Surrogate-model predictions

Fd-3m LaMg2(100) on F-43m ZrCoBi(100) | ML-r2SCAN+rVV10 (remark: this method failed a lab check: work of separation) | work of separation: 2.11 J/m²
P63/mmc Ti2GaC(0001) on Pm-3m Fe4N(110) | ML-r2SCAN+rVV10 | work of separation: 4.58 J/m²